Q: What does ML-r2SCAN+U give for GeMoO₁₂S₃ (R3c, #161)?
A: The K_0 is 57 GPa.

Q: What does ML-r2SCAN+rVV10 give for melt-quenched amorphous Te₃₉As₂₄Sb₂₁S₁₆ (remark: a learned potential made the glass)?
A: The Young's modulus of elasticity is 20.5 GPa.

Q: What does ML-r2SCAN+rVV10 give for Ca(001) on Al-ended LiAlO2(101) (γ-LiAlO2 structure) (remark: this method failed a lab check)?
A: The interface separation energy is 1.79 J m⁻².

Task: estimate the ML-DFT (r2SCAN) result for a dilute Mn dopant in fcc aluminum.
Answer: solution enthalpy referenced to the pure solute element -0.61 eV

Task: estimate the ML-DFT (r2SCAN) result for Pt and Al on each other's sites in AlPt3 (Amm2) (charge: 0).
Answer: energy cost of swapping two nearby atoms 1.43 eV

Task: estimate the ML-r2SCAN+D3 result for amorphous Ge13Al11Te65Sb11 (remark: a learned potential made the glass).
Answer: ΔE_f -0.07 eV per atom

Task: estimate the ML-DFT (r2SCAN) result for a dilute S dopant in body-centered cubic tungsten.
Answer: solution enthalpy referenced to the pure solute element 2.77 eV

Task: estimate the ML-DFT (r2SCAN) result for Na₆O₂₂TiV₂W₄ (P1̄, #2).
Answer: static dielectric constant κ 14.2

Task: estimate the ML-HSEsol result for Ni₂Si₃Te₃ (R3̄, #148).
Answer: estimated bandgap 0.04 eV

Q: What does ML-DFT (PBEsol) give for IrPb2 (P-3m1)?
A: The modulus of elasticity in shear is 21.5 GPa.

Task: estimate the ML-r2SCAN+rVV10 result for melt-quenched amorphous GeO₂-Al₂O₃-TiO₂-SiO₂ (16.3 mol% Al₂O₃, 10.5 mol% TiO₂ and 5.8 mol% SiO₂, balance GeO₂) (remark: a learned potential made the glass).
Answer: energy of formation -2.27 eV per atom

Q: What does ML-DFT (r2SCAN) give for Mn₄S₃Te(011̄5) (R3m, #160)?
A: The IP is 5.30 eV.

Task: estimate the ML-DFT (r2SCAN) result for Cu/C site exchange in CCuNbO₅ (Pbca, #61) (charge: 0).
Answer: energy cost of swapping two nearby atoms 2.78 eV

Task: estimate the ML-hybrid DFT (HSE06) result for NiO₅Sb₂Zn (F4̄3m, #216).
Answer: estimated bandgap 3.21 eV

Task: estimate the ML-RPBE result for the (111) surface of In2MoO5 (Cm).
Answer: E_ads(H) from RPBE -0.44 eV

Q: What does ML-DFT (r2SCAN) give for BiMg₂S₈Sc₃ (R3̄m, #166)?
A: The effective mass of electrons is 0.84 m_e.